Machine-learning estimates, not calculations

crystal; functional; interfacial work of separation [J/m²]
cubic PdAs2 (111)/hexagonal Ta4AlC3 (0001) stack; ML-predicted r²SCAN+rVV10; 3.56